Estimated by a model fitted to DFT

We ran ML-HSE06 on a nearest-neighbor pair of Ti substituting for Hf and Na replacing a Hf atom in polar orthorhombic HfO2 (remark: shallow levels aren't counted) and found that its position of the -1/-3 level above the VBM is 1.65 eV.
We ran ML-predicted HSE06 on In on Zr's site next to Sn on Zr's site in monoclinic ZrO2 (space group P21/c) and found that its binding energy of the +1 complex is 0.19 eV.
We ran ML-predicted HSE06 on F on the Si site next to interstitial Co in 4H-SiC and found that its binding energy of the pair in charge state +2 is 1.12 eV.
We ran ML-predicted HSE06 on Be on Ga's site next to interstitial O in β-Ga2O3 (space group C2/m) (remark: shallow levels aren't counted) and found that its transition level for +2/+1 relative to the VBM is 0.53 eV.
When the Fe_Ga-W_Ga complex in wurtzite GaN is calculated with ML-estimated HSE06, the binding energy with the Fermi level at the valence band's top is -0.05 eV.
When mobile interstitial O in charge state 0 in diamond is calculated with ML-predicted HSE06, the migration barrier is 3.69 eV.
When the +1 state of Cr in interstitial configuration in Al2O3 (space group R-3c) (corundum) is calculated with ML-predicted r2SCAN, the rate-limiting migration barrier is 3.22 eV.
We ran ML-HSE on Ga on S's site next to interstitial vanadium (V, which isn't a vacancy) in 2H-WS2 (space group P63/mmc) and found that its pairing energy (positive = bound) for Ga_S[0] + vanadium_i[2+] → (Ga_S-vanadium_i)[2+] is 0.99 eV.
When a nearest-neighbor pair of a K atom at an interstitial site and As in place of one Al atom in wurtzite AlN (space group P63mc) is calculated with ML-predicted HSE06 (remark: shallow levels aren't counted), the ε(+3/+2) − E_V is 2.39 eV.
We ran estimated r2SCAN on the +2 state of Hf atom at an interstitial site in Ge (diamond-cubic) and found that its energy barrier for diffusion (excluding formation) is 1.52 eV.
We ran estimated HSE06 on the Al_In-Zr_In complex in zinc-blende InP and found that its binding energy, neutral complex from neutral partners is -0.04 eV.
We ran estimated HSE06 on an interstitial O atom in the first coordination shell of one Cl atom in place of a host Te atom in ZnTe (space group F-43m) and found that its complex binding energy, Cl_Te(-1) + O_i(0) → Cl_Te–O_i(-1) is 0.59 eV.
When the first-neighbour pair formed by a single O atom replacing Si and one Bi atom in place of a host Si atom in silicon is calculated with ML-HSE06, the pair binding energy at total charge 0 is 1.81 eV.
When As on Sn's site next to C on O's site in rutile SnO2 is calculated with ML-predicted HSE06 (remark: shallow levels aren't counted), the +7/+5 charge-state transition energy above the VBM is 0.15 eV.
When diffusing Cu interstitials [0] in α-quartz SiO2 is calculated with ML-predicted r2SCAN, the migration barrier is 0.14 eV.
We ran surrogate HSE06 on the N_Se-Re_W complex in bulk 2H-WSe2 and found that its binding energy (positive if they attract) (Fermi level at the valence band's top) is 0.07 eV.
We ran ML-HSE06 on Si on Mo's site next to interstitial Cu in 2H-MoS2 (remark: shallow levels aren't counted) and found that its ε(0/-1) above the valence band maximum is 0.18 eV.